# Neural-network predictions for known or invented materials (not simulated directly)

* Cs₃MnI₅ (I4/mcm): ML-r2SCAN+U+rVV10 and HSE06 static permittivity 6.17
* RbCu₂I₃ (Pnma): ML-r2SCAN and r2SCAN+rVV10 static permittivity 6.8